However they are worded, all statements below give machine-learned estimates of the named method's results, not calculations or measurements. Some random noise has been added.

If ML-estimated HSE06 is used for the nearest-neighbour configuration of one Pd atom in an interstitial position and the B interstitial in fluorite CeO2, the resulting pair dissociation energy (energy needed to split the neutral pair into isolated neutral defects) is 0.6 eV.
Question: For the N_i defect and Ni at an interstitial site on neighbouring sites in In2O3 (Ia-3), what is the neutral binding energy (referenced to the two isolated neutral defects, positive if pairing is favoured) in ML-estimated HSE06? Answer: 3.4 eV.
We consider a pair of adjacent defects in rutile GeO2 comprising C occupying one O site and Cr at an interstitial site, for which the ML-estimated HSE06 binding energy (neutral pair relative to its separate neutral parts, positive if bound) is 4.81 eV.
Checked the ML-estimated HSE06 defect-pair binding energy (all species neutral, positive for attraction) for Mo substituting for Al and the S-on-As substitution side by side in zinc-blende AlAs and got 0.7 eV.
For a system consisting of the O vacancy next to the Cr interstitial in ZrO2, the ML-estimated HSE06 defect binding energy (pair and separate parts all uncharged, positive means bound) is 1.3 eV.
What does ML-estimated HSE06 give for the neutral-pair binding energy of P occupying one Te site directly beside substitutional F on the Mo site in monolayer MoTe2? 2.4 eV.
We report the ML-estimated HSE06 pair stabilization energy (energy saved by combining two neutral defects into a neutral complex) for the nearest-neighbour configuration of Sb at a site normally held by P and Hf at a site normally held by In in zinc-blende InP as about 0.2 eV.
In the case of the nearest-neighbour pair of a single N atom replacing O and substitutional Te on the O site in Cu2O (Pn-3m), the defect-pair binding energy (all species neutral, positive for attraction) from ML-estimated HSE06 is -0.1 eV.
The ML-estimated HSE06 number for the binding energy of one Zr atom in an interstitial position with Sc substituting for In as its nearest neighbour in InGaZnO4 (remark: all defects neutral) is about 0.6 eV.
For the first-neighbour pair formed by the O_i defect and interstitial H in cubic BN, the neutral-pair binding energy at the ML-estimated HSE06 level of theory is 4.6 eV.
Going by ML-estimated HSE06, the defect-pair binding energy (all species neutral, positive for attraction) for an interstitial S atom in the first coordination shell of a single Na interstitial in rock-salt MgO should be about 4.65 eV.
